Properties predicted by machine learning

[ML-r2SCAN+rVV10] orthorhombic RbO(011) on matlockite-type PbBrF(001) (remark: this method failed a lab check): work of separation per unit area = 0.25 J/m^2
[ML-r2SCAN+U] AlMnV(PO4)2F2 (space group P-1) (remark: without LO-TO splitting): highest optical phonon frequency at Γ = 1126 cm⁻¹
[ML-r2SCAN+rVV10] (101) Rb2HfF6 surface (space group C2/c): IP = 7.95 eV
[ML-r2SCAN] SrCa3Ge4Se4O24 (space group P-31c), (0001) surface: IP = 4.83 eV
[ML-r2SCAN] SiO2/HfO2 (amorphous, oxide dipole layer with Cs/Na = 50/50) (remark: a learned potential made the glass; this method failed a lab check; the HfO2 is largely crystalline): ΔVt = -2.055 V
[ML-HSE06] C15H14Se2S (space group P-1): estimated Eg = 2.91 eV
[ML-r2SCAN] glassy 70.2SiO2-23.4MgO-6.4Ta2O5 (mol%) (remark: a learned potential made the glass): formation energy per atom = -2.91 eV per atom
[ML-r2SCAN] Ru6CoIn (space group P4/mmm): rigidity modulus = 105 GPa
[ML-HSE06] KAlTe2 (space group R-3m), Ti on Al's site (remark: further charges may be stable): charge-state transition level (1+/0) referenced to the VBM = 0.32 eV
[ML-r2SCAN] C22H18O8 (space group P-1): average electron effective mass = 5.6 m0
[ML-r2SCAN+rVV10] PdBi2/monolayer BiOBr: unrelaxed work of adhesion = 0.28 J/m^2
[ML-HSE06] La2ScAlO6 (space group P21/c), Mg on La's site (remark: further charges may be stable): charge-state transition level (0/1−) referenced to the VBM = 0.55 eV